compound & functional & remark & valence band offset E$_v$(In$_{0.25}$Ga$_{0.75}$As$_{0.75}$Sb$_{0.25}$) − E$_v$(Al$_{0.25}$Ga$_{0.75}$As$_{0.4375}$P$_{0.5625}$) [eV] \\
\hline
In$_{0.25}$Ga$_{0.75}$As$_{0.75}$Sb$_{0.25}$/Al$_{0.25}$Ga$_{0.75}$As$_{0.4375}$P$_{0.5625}$ heterojunction on a (110) In$_{0.1875}$Al$_{0.5625}$Ga$_{0.25}$As substrate & ML-HSE06 + SOC & this method failed a lab check & 0.7 \\